These calculated values have been blurred a little, so none is exact.

The approximate r²SCAN result for the segregation energy E_seg from the Si0.5Ge0.5 interior of S in place of Ge or Si at the interface of Si0.5Ge0.5 on Ge(001) (1.55×10¹⁴ per cm²) (remark: the alloy is an ordered stand-in) is 0.06 eV.
Approximate r²SCAN puts the segregation energy E_seg from the In0.25Ga0.75As interior for the In0.25Ga0.75As/GaAs(001) heterojunction with an interfacial S_As defect (0.78×10¹⁴ per cm²) at about 0.09 eV.
The value we adopt for the approximate r²SCAN segregation energy from bulk Ge of Sb_Ge or Sb_Si at the Si0.5Ge0.5/Ge(001) heterointerface (1.55×10¹⁴ per cm²) (remark: the alloy is an ordered stand-in) is about -0.13 eV.
With exchange and correlation described by approximate r²SCAN, the segregation energy E_seg from the GaAs interior for the AlAs/GaAs(001) heterojunction with an interfacial Se_As defect (1.56×10¹⁴ per cm²) is -0.10 eV.
The approximate HSE06 prediction for the segregation energy E_seg from the Si0.5Ge0.5 interior of Cl (interstitial) at the boundary between the Si0.5Ge0.5 layer and the underlying Si(001) (1.69×10¹⁴ per cm²) (remark: the alloy is an ordered stand-in) is -0.1 eV.
The value we adopt for the approximate r²SCAN segregation energy E_seg from the In0.5Ga0.5As interior of Ge substituting for Al, Ga or In at the In0.5Al0.5As/In0.5Ga0.5As(001) interface (0.72×10¹⁴ per cm²) is about 0.01 eV.
The approximate r²SCAN prediction for the segregation energy E_seg from the In0.5Ga0.5P interior of Zn substituting for Al, Ga or In at the In0.5Al0.5P/In0.5Ga0.5P(001) interface (1.55×10¹⁴ per cm²) is 0.0 eV.
The table lists the approximate HSE06 segregation energy from bulk Si for Cu as an interstitial at the interface of Ge on Si(001) (1.69×10¹⁴ per cm²) (remark: another sort of site lies lower) as about 0.0 eV.
Approximate r²SCAN segregation energy from bulk Ge for interstitial bromine at the interface of germanium grown on (001)-oriented Si0.25Ge0.75 (0.79×10¹⁴ per cm²) (remark: the alloy is an ordered stand-in): -0.02 eV.
For the segregation energy from bulk Si for Na (interstitial) at the boundary between the Si0.5Ge0.5 layer and the underlying Si(111) (0.65×10¹⁴ per cm²) (remark: the alloy is an ordered stand-in), the approximate r²SCAN value is -0.2 eV.
Based on approximate r²SCAN, the segregation energy from bulk Si for S incorporated on Ge or Si sites at the boundary between the Si0.5Ge0.5 layer and the underlying Si(111) (0.65×10¹⁴ per cm²) (remark: the alloy is an ordered stand-in) is estimated at -0.1 eV.
Next is Cl_i at the InAs/GaSb(001) heterointerface (1.33×10¹⁴ per cm²), where approximate r²SCAN puts the segregation energy E_seg from the InAs interior at -0.2 eV.
In the case of O in place of N at the interface of In0.25Ga0.75N on GaN(0001) (0.95×10¹⁴ per cm²), the segregation energy E_seg from the In0.25Ga0.75N interior from approximate r²SCAN is about -0.12 eV.
